These calculated values have been blurred a little, so none is exact

HfZrO4 (Pc), Al in place of one Hf atom paired with Al replacing a Zr atom, an ordered alloy by approximate HSE06 (remark: the host may rearrange around Al_Hf–Al_Zr(0)) → binding energy, neutral complex from neutral partners 1.38 eV
monoclinic HfO2, Sr occupying one Hf site and W at a site normally held by Hf side by side by approximate HSE06 (remark: the host may rearrange around Sr_Hf–W_Hf(+2); the host may rearrange around Sr_Hf(0)) → binding energy (positive if they attract) (Sr_Hf(0) + W_Hf(+2) → Sr_Hf–W_Hf(+2)) 0.96 eV
wurtzite GaN (P63mc), Si substituting for Ga with Sc substituting for Ga as its nearest neighbour by approximate HSE06 → charge-conserving binding energy for Sc_Ga(0) + Si_Ga(+1) → Sc_Ga–Si_Ga(+1) 0.5 eV
zinc-blende SiGe, As on Si's site next to a vacancy of Si, an ordered alloy by approximate HSE06 (remark: As_Si–v_Si(0) can rearrange into a lower defect) → energy released by the reaction As_Si(+1) + v_Si(-1) → As_Si–v_Si(0) 0.07 eV
zircon-type HfSiO4, La_Hf substitution next to Y on the Hf site by approximate HSE06 → equilibrium binding energy at mid-gap -0.38 eV
C (Fd-3m), Ge_C-Mg_C complex by approximate HSE06 → binding energy (positive if they attract) (Ge_C(0) + Mg_C(-2) → Ge_C–Mg_C(-2)) -1.63 eV
monoclinic Ga2O3, F_O-Zn_Ga pair by approximate HSE06 → neutral-state association energy 3.82 eV
4H-SiC, Si on C's site next to interstitial O by approximate HSE06 → stabilization energy of the pair in Si_C(0) + O_i(-2) → Si_C–O_i(-2) 0.19 eV
α-Al2O3, first-neighbour pair formed by Cl substituting for O and N on the O sublattice by approximate HSE06 → complex binding energy with E_F at mid-gap 0.72 eV
germanium, Al on the Ge sublattice as a nearest neighbour of a single C atom replacing Ge by approximate HSE06 → binding energy (positive if they attract) (Al_Ge(-1) + C_Ge(0) → Al_Ge–C_Ge(-1)) 0.73 eV
zinc-blende CdTe, In_Cd-V_Te pair by approximate HSE06 → charge-neutral pair binding energy 0.95 eV
monoclinic ZrO2, first-neighbour pair formed by a single H interstitial and Y occupying one Zr site by approximate HSE06 → binding energy (positive if they attract) (Y_Zr(-1) + H_i(-1) → Y_Zr–H_i(-2)) 0.18 eV
rutile GeO2, Sb_Ge-V_O pair by approximate HSE06 → energy released by the reaction Sb_Ge(+1) + v_O(+2) → Sb_Ge–v_O(+3) -1.69 eV
hexagonal La2O3, first-neighbour pair formed by N on the O sublattice and substitutional N on the O site by approximate HSE06 (remark: a level of N_O–N_O may be missing) → binding energy of the neutral pair 0.96 eV
2H-AlN, nearest-neighbor pair of a N interstitial and substitutional B on the Al sublattice by approximate HSE06 → energy released by the reaction B_Al(0) + N_i(0) → B_Al–N_i(0) 1.92 eV
2H-MoS2 (P63/mmc), W at a site normally held by Mo next to a vacancy left by a missing Mo atom by approximate HSE06 → fixed-charge binding energy (q = 0) -0.18 eV
zinc-blende GaP, Cd_Ga-N_P complex by approximate HSE06 → binding energy (attraction positive) for Cd_Ga(-1) + N_P(0) → Cd_Ga–N_P(-1) 0.56 eV
beta-Si3N4, H interstitial paired with the H interstitial at nearest-neighbour distance by approximate HSE06 → binding energy of the complex formed via H_i(-1) + H_i(-1) → H_i–H_i(-2) -0.44 eV
MgO (Fm-3m), complex of Na at a Mg site and an extra, interstitial H atom by approximate HSE06 → energy released by the reaction Na_Mg(-1) + H_i(+1) → Na_Mg–H_i(0) 1.05 eV
alpha-quartz SiO2 (P3221), fluorine in place of one oxygen atom paired with substitutional nitrogen on the oxygen sublattice by approximate HSE06 (remark: F_O–N_O(0) has rearranged away from the named sites) → energy lowering upon pairing, F_O(+1) + N_O(-1) → F_O–N_O(0) 3.57 eV
silicon, P_Si-C_i complex by approximate HSE06 → reaction energy gain for P_Si(+1) + C_i(0) → P_Si–C_i(+1) 0.54 eV
cubic In2O3, substitutional Si on the In site paired with substitutional Zn on the In site at nearest-neighbour distance by approximate HSE06 → binding energy (attraction positive) for Si_In(+1) + Zn_In(-1) → Si_In–Zn_In(0) 0.52 eV
h-BN (P63/mmc), B substituting for N and the N monovacancy on neighbouring sites by approximate HSE06 → binding energy with pair and constituents neutral 1.86 eV
α-SnO (P4/nmm), Ga_Sn-N_O complex by approximate HSE06 → fixed-charge binding energy for Ga_Sn(-1) + N_O(-1) → Ga_Sn–N_O(-2) -0.57 eV